Surrogate-model predictions

[ML-r2SCAN] Cu2O, Ga_int^+3, cuprite: migration barrier = 0.58 eV
[estimated HSE06] crystalline InGaZnO4, with Ga and Zn ordered in rows, nearest-neighbor pair of an O interstitial and a Sc atom occupying a Ga site: complex binding energy for total charge 0 = 0.28 eV
[estimated HSE06] α-Al2O3 (space group R-3c), Se_O-H_i complex: binding energy (positive if they attract) (Se_O(0) + H_i(+1) → Se_O–H_i(+1)) = 0.54 eV
[ML-r2SCAN] SiC, +2 state of vacancy-mediated Hf_C (V_C partner), 4H: activation energy for migration = 6.17 eV
[ML-estimated HSE06] β-Ga2O3, Sn_Ga-Cl_i pair: binding energy for all-neutral constituents = 1.14 eV
[ML-estimated HSE06] cubic BAs, Si_As substitutional defect with the N interstitial as its nearest neighbour: neutral complex dissociation energy = 1.5 eV
[ML-predicted HSE06] quartz-type GeO2, interstitial Cu atom as a nearest neighbour of Ga occupying one Ge site (remark: shallow levels aren't counted): (+1/0) level measured from the valence band maximum = 2.08 eV
[surrogate HSE06] wurtzite GaN (space group P63mc), As_Ga substitutional defect in the first coordination shell of the C_Ga substitutional defect: fixed-charge binding energy for As_Ga(+2) + C_Ga(+1) → As_Ga–C_Ga(+3) = -0.12 eV
[estimated r2SCAN] HfO2 (space group Pca21), migration of interstitial titanium, polar orthorhombic, charge +3: hopping barrier for long-range diffusion = 2.8 eV
[ML-estimated HSE06] wurtzite ZnO (space group P63mc), substitutional S on the O site immediately neighbouring a single Sc atom replacing Zn: energy released by the reaction S_O(0) + Sc_Zn(+1) → S_O–Sc_Zn(+1) = -0.22 eV
[surrogate HSE06] zinc-blende ZnSe, mobile interstitial Fe in charge state +1: long-range migration barrier = 0.38 eV
[surrogate HSE06] zinc-blende InP (space group F-43m), Sn on In's site next to Y on In's site: Fermi-level-dependent binding energy at mid-gap = 0 eV